Estimates for ideal, clean interfaces

formula & method & remark & work of separation W$_{sep}$ [J m-2] \\
\hline
P2/c ScNbO$_{4}$ (010) deposited on I$\bar{4}$2d AgInS$_{2}$ (101) & surrogate r²SCAN+rVV10 & - & 0.6 \\
Cmcm YSi(001) on C2/m MgMoO4(110) & surrogate r²SCAN+rVV10 & this method failed a lab check: work of separation & 0.9 \\
film of Y (0001) on Mo-terminated A15-structured Mo$_{3}$Si (110) & surrogate r²SCAN+rVV10 & this method has passed no lab check, and failed one on pairs that react & 3.5 \\
Pm$\bar{3}$m ScAl$_{3}$ (111) deposited on Pm$\bar{3}$m Ti$_{3}$AlN (110) & surrogate r²SCAN+rVV10 & - & 3.1 \\
Fm$\bar{3}$m Ir$_{2}$P (110) deposited on Imma Ca$_{3}$GeO (121) & surrogate r²SCAN+rVV10 & this method failed a lab check: work of separation & 2.1 \\
R$\bar{3}$c IrF$_{3}$ (10$\bar{1}$4) deposited on Fm$\bar{3}$m Rb$_{2}$Te (110) & surrogate r²SCAN+rVV10 & - & 1.8 \\
C2/m TaAs$_{2}$ (10$\bar{1}$) deposited on Fm$\bar{3}$m ThSe (100) & surrogate r²SCAN+rVV10 & - & 1.6 \\
Pm$\bar{3}$m Ca$_{3}$PN (100) deposited on R$\bar{3}$m KPrTe$_{2}$ (10$\bar{1}$4) & surrogate r²SCAN+rVV10 & - & 1.2 \\
P$\bar{3}$m1 BaMg$_{2}$As$_{2}$ (10$\bar{1}$1) deposited on Fm$\bar{3}$m SrS (100) & surrogate r²SCAN+rVV10 & - & 0.8 \\
Pnma Pd$_{3}$B (010) deposited on P6$_{3}$mc AlN (11$\bar{2}$0) & surrogate r²SCAN+rVV10 & this method failed a lab check: work of separation & 2.2 \\
P6/mmm YCu$_{5}$ (10$\bar{1}$0) deposited on Cmcm HfSi$_{2}$ (010) & surrogate r²SCAN+rVV10 & - & 3.3 \\
P63/mmc Ti2GaC(0001) on P-31m PbSb2O6(11-20) & surrogate r²SCAN+rVV10 & this method failed a lab check: work of separation & 5.1 \\
P4/mmm MnIr (110) deposited on Pm$\bar{3}$m Ba$_{3}$SnO (110) & surrogate r²SCAN+rVV10 & - & 1.5 \\
film of Pd (111) on MnP-structured PtSi (210) & surrogate r²SCAN+rVV10 & this method has passed no lab check, and failed one on pairs that react & 3.5 \\
P$\bar{3}$m1 HfTe$_{2}$ (0001) deposited on Pnma GdAlO$_{3}$ (110) & surrogate r²SCAN+rVV10 & this method failed a lab check: work of separation & 0.3 \\
P6$_{3}$/mcm Hf$_{5}$Ge$_{3}$ (10$\bar{1}$0) deposited on P2$_{1}$/c LaTaO$_{4}$ (001) & surrogate r²SCAN+rVV10 & this method failed a lab check: work of separation & 2 \\
Pm$\bar{3}$n Cr$_{3}$Si (100) deposited on Im$\bar{3}$m W (110) & surrogate r²SCAN+rVV10 & - & 5.1 \\
P6$_{3}$/mmc Mg (10$\bar{1}$0) deposited on P4/nmm CaHBr (001) & surrogate r²SCAN+rVV10 & this method failed a lab check: work of separation & 0.2 \\
Cmcm Zr3AlN(001) on Pnma SrY2O4(100) & surrogate r²SCAN+rVV10 & this method failed a lab check: work of separation & 1.6 \\
film of InSe(0001) [P-6m2] on Tl2PtCl6(111) & surrogate r²SCAN+rVV10 & - & 0.3 \\
Cmcm VB (010) deposited on P6$_{2}$22 NbGe$_{2}$ (0001) & surrogate r²SCAN+rVV10 & - & 4.5 \\
Pm$\bar{3}$m SmRh (110) deposited on Im$\bar{3}$m Fe (111) & surrogate r²SCAN+rVV10 & - & 3.4 \\
Pnma TiSi(210) on Pbca HfO2(010) & surrogate r²SCAN+rVV10 & this method failed a lab check: work of separation & 1.9 \\
Fm$\bar{3}$m Cu (110) deposited on Fm$\bar{3}$m Cs$_{2}$PbCl$_{6}$ (100) & surrogate r²SCAN+rVV10 & this method failed a lab check: work of separation & 0.4 \\
Ir(111) on Si-ended Mo3Si(110) (A15 structure) & surrogate r²SCAN+rVV10 & this method has passed no lab check, and failed one on pairs that react & 4.9 \\
film of Pb (001) on shcherbinaite-structured V$_{2}$O$_{5}$ (001) & surrogate r²SCAN+rVV10 & this method failed a lab check: a work of adhesion's change between two substrates & 0.6 \\
P6$_{3}$/mmc Tm (10$\bar{1}$0) deposited on R$\bar{3}$ Mo$_{3}$Te$_{4}$ (10$\bar{1}$1) & surrogate r²SCAN+rVV10 & - & 2.4 \\
I$\bar{4}$ Zr$_{3}$Te (110) deposited on R$\bar{3}$m NaLuS$_{2}$ (10$\bar{1}$4) & surrogate r²SCAN+rVV10 & this method failed a lab check: work of separation & 1.4 \\
C2/m Ni$_{3}$Sn$_{4}$ (100) deposited on I4$_{1}$md TaP (103) & surrogate r²SCAN+rVV10 & - & 2.5 \\
P6/mmm La10Si8O3(10-10) on I4/mmm In(110) & surrogate r²SCAN+rVV10 & - & 1.6 \\
P6$_{3}$/mmc Nb$_{2}$GaC (0001) deposited on R$\bar{3}$m RbHoSe$_{2}$ (0001) & surrogate r²SCAN+rVV10 & this method failed a lab check: work of separation & 0.4 \\
Pnnm FeAs$_{2}$ (001) deposited on I4$_{1}$/amd TbVO$_{4}$ (110) & surrogate r²SCAN+rVV10 & - & 1 \\